Estimates, from a fitted model

# ML-estimated Young's modulus [GPa]
Ba₂CuMo₀.₄W₀.₆O₆: 146
ScPS: 155
Nb₀.₈₈₅B₁.₇Sn₀.₃: 403
Pd₀.₈₄Cu₀.₁₆ [Fm-3m, cubic]: 143
TiCoPd: 173
LiSn₂N₃: 170
Hf2ZrSiC2: 316
TiN0.0485C0.9215: 470